Estimates, from a fitted model

Columns: ML-estimated band gap energy [eV]; ML-estimated thermal conductivity κ [W/(m K)]; ML-estimated formation enthalpy [eV/at.]
SrGaAgS₃, 2.66, 0.80, -1.26
C₃₂H₃₀O₈SSe (P1̄), 2.13, 2.91, -0.12
Cr0.02Ga1.98S3Ag2Se (C2), 2.37, 0.75, -0.60
Li₀.₂Al₀.₈Cd₀.₉Ge₁.₁N₃, 3.02, 8.5, -0.56
Na6HfSi3O11, 5.54, 1.79, -2.85
Ta₂.₇Nb₀.₃Br₈, 0.66, 1.05, -1.03
KTbGeO₄ (Pnma), 5.09, 2.84, -2.79
Li₂TiSeO₆, 3.62, 2.82, -2.07
Rb₃Ga₃SbRuS₁₀, 1.91, 0.85, -0.97
TbCu₂.₇Na₀.₃Te₃, 0.77, 0.81, -0.69
Hg₃C₂N₄Br₂, 3.15, 1.10, 0.18
InNiSn₃SbTe₇, 0.37, 0.493, -0.27
Li₉Cs₆Sb₉Ga₄, 0.85, 1.49, -0.61
Cd₀.₉Ni₀.₁O, 2.29, 4.20, -1.29
K₃Mn(PS₄)₂, 2.60, 1.15, -0.98
Ag₀.₉₇Li₀.₀₃BiSeO, 0.99, 0.57, -0.68
RbCeAs4O12, 3.64, 2.74, -1.96
K₂Te₀.₇₅O₀.₂₅, 2.06, 1.33, -1.20
MnS₃Zr, 1.58, 1.79, -1.50
Lu₀.₁₉Pr₀.₈₁VO₄, 3.34, 5.4, -3.14
LiNb₀.₂Sb₀.₈O₃, 3.99, 3.64, -2.09
Fe₀.₀₂Co₁.₉₈Te₃O₈, 3.51, 1.87, -1.22
Zn₂GeS₄, 3.12, 3.53, -0.79
InAgHgS₃, 1.66, 0.61, -0.42
SrBi₂PtO₅, 1.79, 1.46, -1.56
RbPb2Cl5 (I4/mcm), 4.36, 0.468, -1.50
LiGa0.9In0.1Te2, 2.01, 3.36, -0.71
CeFe4Si12 (Im-3), 0.12, 7.7, -0.41
CuI2, 1.48, 1.48, -0.23
Ba₁.₇₂₄H₂.₄₄₇Br₀.₈₅Cl₀.₁₅, 3.15, 1.69, -1.25
Cd₀.₈In₂.₁K₀.₀₈Ag₀.₀₂Te₄, 1.13, 1.03, -0.44
SrCuOF (P4/nmm), 2.85, 2.17, -2.51